Estimated by a model fitted to DFT

formula & case & functional & result \\
\hline
4H-SiC & S_Si substitution beside substitutional Ge on the Si sublattice & ML-HSE06 & pair binding energy for a Fermi level at the valence band's top 0 eV \\
zinc-blende GaP & nearest-neighbor pair of Te at a P site and Sr at a Ga site & surrogate HSE06 & binding energy (positive if they attract) (Sr_Ga(-1) + Te_P(+1) → Sr_Ga–Te_P(0)) 0.43 eV \\